Q: What does ML-r2SCAN with HSE06 band edges give for VPt3 on AlGaN2(10-10) (remark: this method failed a lab check)?
A: The electron barrier height is 1.8 eV.